- zinc metavanadate in C2/c: ML-r2SCAN+U estimated band gap 3.03 eV
- La3AsSe3 in Cm, F incorporated on the Se sublattice: ML-HSE06 hybrid DFT (remark: further charges may be stable) (+/0) level relative to the valence band maximum 1.16 eV